Rough figures, taken from calculations and perturbed at random

Formula, Symmetry, Case, Method, Remark, Result
Si-I, -, Ge_Si-Ni_i pair, approximate HSE06, Ge_Si–Ni_i(+1) is lower with its parts further apart, binding energy (positive if they attract) (Ge_Si(0) + Ni_i(0) + h⁺ → Ge_Si–Ni_i(+1)) -0.06 eV
4H-SiC, P63mc, substitutional Ge on the Si site with a vacancy on the Si sublattice as its nearest neighbour, approximate HSE06, Ge_Si–v_Si(0) can rearrange into a lower defect; Ge_Si–v_Si can rearrange into a lower defect; v_Si can rearrange into a lower defect, binding energy in the neutral charge state 0.06 eV
cubic CdTe, -, nearest-neighbour pair of the Ag-on-Cd substitution and substitutional P on the Te site, approximate HSE06, the host may rearrange around Ag_Cd–P_Te(0); the host may rearrange around P_Te(+1), binding energy (positive if they attract) (Ag_Cd(-1) + P_Te(+1) → Ag_Cd–P_Te(0)) 0.48 eV
o-HfO2, Pca21, Sr_Hf-V_O pair, approximate HSE06, the host may rearrange around Sr_Hf–v_O(+2), binding energy for Sr_Hf(0) + v_O(+2) → Sr_Hf–v_O(+2) 1.05 eV
wurtzite ZnO, -, Ag on Zn's site next to S on O's site, approximate HSE06, -, energy released by the reaction Ag_Zn(-1) + S_O(0) → Ag_Zn–S_O(-1) 0.14 eV
bixbyite In2O3, Ia-3, substitutional Si on the In site paired with the Ga_In substitutional defect at nearest-neighbour distance, approximate HSE06, -, pair binding energy (Ga_In(+1) + Si_In(+1) → Ga_In–Si_In(+2)) 0.6 eV
zircon-type HfSiO4, -, substitutional Y on the Hf site immediately neighbouring La substituting for Hf, approximate HSE06, -, "binding energy, neutral complex from neutral partners 0.39 eV"
β-Ga2O3, -, nearest-neighbor pair of Ti substituting for Ga and Al at a Ga site, approximate HSE06, -, reaction energy gain for Al_Ga(0) + Ti_Ga(0) → Al_Ga–Ti_Ga(0) 0.38 eV